In place of calculations or measurements, all entries below give a machine-learned model's estimate of what the named method would yield. Some random noise has been added.

For the (Sb_Ge–Pt_i) defect complex in zinc-blende Si0.5Ge0.5 (ordered mixed crystal), the surrogate HSE06 E_bind (neutral defects, positive if bound) is 0.5 eV.
If you need the complex binding energy for neutral pair from neutral constituents (isolated defects minus complex) for the Al$_{\mathrm{i}}$–Nb$_{\mathrm{i}}$ center in diamond cubic elemental silicon, surrogate HSE06 gives 1.23 eV.
Surrogate HSE06 binding energy (positive if they attract) (between neutral defects) for a complex of P on a lattice site and Pd on a lattice site in diamond cubic elemental silicon (Fd-3m): 1.59 eV.
We consider lithium at an interstitial site attached to the dopant-decorated vacancy Ge2V in diamond cubic Si (Fd-3m), for which the surrogate HSE06 attachment energy (one extra neutral interstitial joining a neutral cluster, positive if bound) is about 1.83 eV.
The entry for a complex of Zn on the Ge site and an interstitial Au atom (Zn$_{Ge}$–Au$_{i}$) in zinc-blende Si$_{0.5}$Ge$_{0.5}$ (compositionally ordered alloy) records the surrogate HSE06 binding energy (positive if they attract) (between neutral defects) as about 1.33 eV.
Surrogate HSE06 puts the association energy for neutral defects (positive means attraction) for C on Ge's site next to Zr on Ge's site in zinc-blende SiGe (F-43m, an ordered alloy) at about 0.9 eV.
Note that the surrogate HSE06 binding energy (positive if they attract) (between neutral defects) for Cd_Ge-In_Ge in Ge is 0.2 eV.
Next is a Br substitutional on Ge neighboring an O interstitial in zinc-blende Si0.5Ge0.5 (F-43m, cubic, ordered mixed crystal), where surrogate HSE06 puts the association energy (neutral defects, energy released on pairing) at about 2.5 eV.
Applied to interstitial platinum added to a complex of one vacancy and four S on adjoining lattice sites in diamond cubic Si (Fd-3m) (remark: all defects neutral), surrogate HSE06 gives the incremental interstitial binding energy as 1.10 eV.
Property: capture energy (drop in energy on adding one neutral interstitial to the neutral cluster); system: a vacant site bordered by two Zn in substitutional positions in diamond-cubic Ge (Fd-3m) with an extra hafnium atom between lattice sites attached; surrogate HSE06 value: 2.0 eV.
